Values estimated by a neural network for materials that may not exist

When a HfCdO3/GaN gate stack is calculated with ML-r2SCAN with hybrid band edges (remark: a learned potential made the glass; this method failed a lab check), the electron barrier is -0.04 eV.